ML estimates for known or invented materials (not simulated directly).

V2AlC/O-terminated diamond(111) interface by ML-r2SCAN meta-GGA -> specific interface energy γi -5.6 J m-2